Estimated by a model fitted to DFT

formula & symmetry & case & method & remark & result \\
\hline
zinc-blende ZnS & #216 & Ba$_\text{Zn}$–Zr$_\text{Zn}$ pair & ML-hybrid DFT (HSE06) & shallow levels aren't counted & E(2+/0) - E$_{VBM}$ 2.32 eV \\
sinoite (Si$_{2}$N$_{2}$O) & - & Ba$_\text{Si}$–Se$_\text{N}$ pair & ML-predicted hybrid DFT (HSE06) & shallow levels aren't counted & E(2+/+) - E$_{VBM}$ 0.08 eV \\
2H-MoS$_{2}$ & - & fluorine dopant on a sulfur site next to a vanadium interstitial & estimated hybrid DFT (HSE06) & shallow levels aren't counted & E(2+/+) - E$_{VBM}$ 0.4 eV \\
tetragonal HfSiO$_{4}$ & #141 & B$_\text{Si}$–Cu$_\text{i}$ pair & surrogate hybrid DFT (HSE06) & shallow levels aren't counted & E(+/0) - E$_{VBM}$ 3.09 eV \\
bixbyite In$_{2}$O$_{3}$ & - & Ga$_\text{In}$–Re$_\text{In}$ pair & ML-hybrid DFT (HSE06) & shallow levels aren't counted & E(3+/2+) - E$_{VBM}$ 1.99 eV \\
Si & - & Bi$_\text{Si}$–Fe$_\text{i}$ pair & ML-estimated hybrid DFT (HSE06) & shallow levels aren't counted & E(2+/+) - E$_{VBM}$ 0.33 eV \\
HfZrO4 & Pc & Be on Zr's site next to Ga on Hf's site, an ordered alloy & estimated hybrid DFT (HSE06) & shallow levels aren't counted & E(3-/5-) - E$_{VBM}$ 5.48 eV \\
4H-SiC & P63mc & vanadium (V, which isn't a vacancy) on C's site next to interstitial F & ML-hybrid DFT (HSE06) & shallow levels aren't counted & E(0/-) - E$_{VBM}$ 2.45 eV \\
monoclinic Ga$_{2}$O$_{3}$ & - & Ti$_\text{Ga}$–Li$_\text{i}$ pair & estimated hybrid DFT (HSE06) & shallow levels aren't counted & E(2+/+) - E$_{VBM}$ 3.11 eV \\
α-Al2O3 & R-3c & As on O's site next to Ge on Al's site & ML-estimated hybrid DFT (HSE06) & shallow levels aren't counted & E(3+/2+) - E$_{VBM}$ 1.37 eV \\
monoclinic InGaZnO$_{4}$ (indium gallium zinc oxide) & #10 & Ga$_\text{O}$–Mg$_\text{Zn}$ pair, chemically ordered alloy & ML-hybrid DFT (HSE06) & shallow levels aren't counted & E(0/-) - E$_{VBM}$ 2.58 eV \\
ZnO (zinc oxide) & - & Sn$_\text{Zn}$–Be$_\text{i}$ pair & estimated hybrid DFT (HSE06) & shallow levels aren't counted & E(4+/2+) - E$_{VBM}$ 1.51 eV \\
α-quartz SiO$_{2}$ & #154 & N$_\text{O}$–Re$_\text{Si}$ pair & surrogate hybrid DFT (HSE06) & shallow levels aren't counted & E(2+/+) - E$_{VBM}$ 1.69 eV \\
monoclinic HfO2 & P21/c & W on Hf's site next to interstitial Cu & ML-hybrid DFT (HSE06) & shallow levels aren't counted & E(3+/2+) - E$_{VBM}$ 2.59 eV \\
β-Si$_{3}$N$_{4}$ & - & Mg$_\text{Si}$–S$_\text{N}$ pair & estimated hybrid DFT (HSE06) & shallow levels aren't counted & E(-/3-) - E$_{VBM}$ 5.66 eV \\
C & Fd-3m & O on C's site next to Sb on C's site & ML-hybrid DFT (HSE06) & shallow levels aren't counted & E(2+/+) - E$_{VBM}$ 0.22 eV \\